Estimated by a model fitted to DFT

Within surrogate HSE06 hybrid DFT, the (Sc_W + W_S) complex in tungstenite (tungsten disulfide) (P63/mmc) is found to have an E_bind ((Sc_W–W_S) (q = 0) from Sc_W (q = -1) + W_S (q = 0) + h⁺, isolated defects minus complex) of 0.44 eV.